Estimates, from a fitted model

# ML-estimated Debye characteristic temperature [K]; ML-estimated T_m [K]; ML-estimated atomic volume [Å³]; ML-estimated polycrystalline bulk modulus [GPa]
CuRh2Se3.66Te0.34, 194 1208 19.3 94
KBr0.2I0.8, 136 945 42 12.9
Ba0.75Ca0.25Cu1.86P2, 305 1402 18.7 67
Cu4GaLu [F-43m], 308 1247 14.2 118
LaNiP3, 410 1522 18.1 114
P1.2Pt0.8, 346 1368 16.1 180
Cs20Ge3O12Sn8, 142 873 33 19.9
Nb2Ti, 246 1958 17.9 145